Estimates for ideal, clean interfaces

- V2GaC(0001) (P63/mmc)/NiSb(0001) (P63/mmc) interface: ML-r²SCAN+rVV10 work of separation 4.09 J/m²
- Cmcm VB(010) on Pm-3m TiTc(100): ML-r²SCAN+rVV10 work of separation 8.18 J/m²
- Ta2Si(112) (I4/mcm)/Ti(0001) (P63/mmc) interface: ML-r²SCAN+rVV10 work of separation 4.8 J/m²
- KNdTe2(0001) (R-3m)/CaMg2Bi2(0001) (P-3m1) interface: ML-r²SCAN+rVV10 work of separation 0.44 J/m²
- YAg(100) (Pm-3m)/Ta2B(001) (I4/mcm) interface: ML-r²SCAN+rVV10 work of separation 3.38 J/m²
- Cmcm CaSO4(010) on P42/nmc HfO2(001): ML-r²SCAN+rVV10 work of separation 0.7 J/m²
- Bi(0001) (R-3m)/Ir4Si5(001) (P21/m) interface: ML-r²SCAN+rVV10 work of separation 1.08 J/m²
- HfGe2(010) (Cmcm)/TiS3(001) (P21/m) interface: ML-r²SCAN+rVV10 (remark: this method failed a lab check: work of separation) work of separation 1.65 J/m²